Crystal; Space group; Theory; Conduction-band spin-splitting constant α [eV Å]
NiHfO3; R-3; ML-r2SCAN + SOC; 0.0000
B30H20Cd3N14Ge12; P-1; ML-r2SCAN + SOC; 0.0000